Output of a DFT surrogate for known or invented materials.

Compound & Symmetry & Functional & Bare plasma frequency ω$_{pl}$ [eV] \\
\hline
MgPd4Si2 & P1 & ML-DFT-r2SCAN & 3.12 \\
Sc$_{4}$PdPt$_{2}$Zn & P-6, no. 174 & ML-DFT-r2SCAN & 3.51 \\
Y$_{2}$Pd$_{8}$P & Immm, no. 71 & ML-DFT-r2SCAN & 3.51 \\
orthorhombic B$_4$Pt$_2$Sc$_2$WZn & Pnma & ML-DFT-r2SCAN & 2.86 \\